Output of a DFT surrogate for materials that may not exist:

With ML-r2SCAN, we obtain for a dilute Zr solute in Al [Fm-3m] a solution enthalpy referenced to the pure solute element of -1.31 eV.

With ML-r2SCAN+rVV10, we obtain for Cu(111) on an Al2SiO5(101) substrate (remark: this method failed a lab check) a work of separation (WoS) of 0.71 J/m2.

With ML-r2SCAN, we obtain for V2Ni4Pt3 [C2/m] an estimated VBM–CBM gap of 0.00 eV.

With ML-r2SCAN, we obtain for a (1 1 2) slab of tetragonal Pt2HfSb2 [P4/nmm] a work function of 4.50 eV.

Calculations on a (1 1 0) slab of cobalt yellow (K3CoN6O12) with ML-r2SCAN+U yield a surface energy of 0.23 J/m2.

Calculations on AgSnCl3 [R3c] with ML-r2SCAN+rVV10 yield a static relative permittivity of 12.1.

With ML-r2SCAN+rVV10, we obtain for amorphous S14Sb5Se81 (remark: a learned potential made the glass) a modulus of elasticity of 11.8 GPa.

Calculations on hexagonal Ta2Fe3SiC4 [P63/mmc] with ML-r2SCAN yield a bulk modulus B_0 of 243 GPa.

Calculations on a vacancy on the Zr sublattice (VZr) in triclinic ZrF4 [P-1] with ML-HSE06 (remark: further charges may be stable) yield a (+1/0) thermodynamic transition level above the valence band edge of 1.84 eV.

With ML-HSE06 + SOC, we obtain for a GaAs/In0.1875Al0.3125Ga0.5P heterostructure (substrate: GaAs0.875Sb0.125(001)) (remark: this method failed a lab check) a valence band discontinuity ΔE_v (positive if higher in GaAs) of 0.50 eV.

With ML-r2SCAN, we obtain for monoclinic Lu2AgO4H [P21/m] an estimated VBM–CBM gap of 2.64 eV.

Calculations on a (1 0 3) slab of tetragonal ScRbTe2 [I4/mcm] (from the bulk band edges) with ML-r2SCAN+rVV10 yield an ionization potential (IP) of 4.56 eV.